# Predictions of a model fitted to DFT for known or invented materials

Within ML-HSE06, BaSr$_5$Ta$_2$Ti$_2$O$_{15}$ in P4/mmm is found to have a predicted band gap of 3.31 eV. Ca5Y3Hf2PtS13 in Amm2 was studied in ML-PBEsol, where its bulk modulus equals 70 GPa. Dy$_3$Co$_2$Ge$_4$ in C2/m was studied in ML-r2SCAN, where its plasma frequency equals 2.16 eV. Within ML-r2SCAN, glassy Fe$_{49}$Ni$_{20}$P$_{31}$ (at.%) (remark: a learned potential made the glass) is found to have a formation energy of -0.24 eV/atom.